{"formula": "C14H10Cl2O", "sg": "#2", "xc": "ML-HSE", "predicted energy gap [eV]": 3.62}